Calculated results with some random noise added

{"formula": "β-gallia", "case": "Zn–Fe complex (Zn_Ga–Fe_Ga)", "xc": "approximate HSE", "transition level ε(0/+1) measured from the VBM [eV]": 0.4}